At the ML-r2SCAN and r2SCAN+rVV10 level, Sr(O2)F2 (P-1) shows a birefringence of 0.192.
At the ML-r2SCAN+rVV10 level, PbCu2S3 (Cmc21) shows a wavelength at the reflectance minimum of 604 nm.
At the ML-r²SCAN level, Ga12IrSr4 (No. 229) shows an imaginary part of the dielectric constant due to interband transitions at 1.25 eV of 36.7.
According to ML-r²SCAN, ordered CdGa2Te1.8SeS1.2 (No. 53) has a speed of sound (transverse waves) of 1.88 km/s.
According to ML-r²SCAN, BiKAs2S7 (No. 2) has an E_g (r2SCAN, no SOC) of 2.07 eV.
At the ML-r2SCAN+rVV10 level, CaMg2Se3 (Immm) shows an effective hole mass along the crystallographic c axis of 0.63 m_0.
According to ML-r²SCAN, ZrAlRh2 (No. 123) has a reflectance at 633 nm of 49.2 %.
At the ML-r2SCAN+U level, BaCa2Zr3Fe3P9O36 (R3c) shows an electron density-of-states effective mass of 22.9 m_0.
According to ML-r2SCAN+SOC, InLu3O6 (No. 148) has a k-linear conduction-band spin-splitting coefficient of 0.0000 eV Å.
At the ML-r²SCAN level, SmWB4 (P6/mmm) shows a stiffness coefficient c44 of 208.4 GPa.
According to ML-r2SCAN+rVV10, Bi2Al3S2 (No. 6) has a net spin moment of 0.000 Bohr magnetons per atom.
At the ML-r²SCAN level, ordered Sr0.5Ca0.5As3Pd5 (No. 10) shows an imaginary part of the dielectric constant due to interband transitions at 5 eV of 6.37.
According to ML-r²SCAN, SnGa2MgN4 (No. 121) (at 300 K) has a c-axis lattice thermal conductivity of 67 W m-1 K-1.
At the ML-r2SCAN shifted to the HSE06 gap level, AgEr2KSe4 (No. 63) shows a direct-transition absorption coefficient α(589 nm) of 0.0 per μm.
According to ML-r2SCAN+rVV10 and r2SCAN, Al2SrSe2S2 (No. 66) has a maximum polar-mode LO frequency ω_LO of 489 cm-1.
According to ML-r2SCAN+rVV10, the (011) face of Ca2GeSe3 (No. 71) has an estimated surface band gap of 1.65 eV.
At the ML-r²SCAN level, Al5Cr3 (I4/mcm) shows a −Re(ε)/Im(ε) at a wavelength of 633 nm of 0.04.
According to ML-r²SCAN, Ga2Ir6Sb (No. 189) has a dielectric loss factor ε″ at 633 nm wavelength of 31.4.
According to ML-r²SCAN, Mg6NiP (No. 12) has a saturation magnetic polarisation J_s of 0.031 T.
At the ML-r²SCAN level, Sn3Cu2IrLa3 (No. 189) shows an electronic density of states N(E_F) with SO coupling of 0.497 per eV per atom.
According to ML-r²SCAN, NiCo3 (No. 194) has a vibrational free energy F_vib at T = 600 K of -105 meV per atom.
According to ML-r2SCAN+rVV10, against HSE06's band edges, a Nb substitutional on Cu (Nb_Cu) in ordered CuGaTe1.5S0.5 (No. 5) has a depth of the defect's deepest level from the nearer band edge of 0.59 eV.
According to ML-r²SCAN, Ru2NiFeCrVNb (No. 119) has a degree of transport spin polarisation of -11 %.
According to ML-r2SCAN+U, Y7Cu16CrO32 (P1) has a ferromagnetic stabilization energy relative to the lowest competing magnetic order of -2 meV per magnetic atom.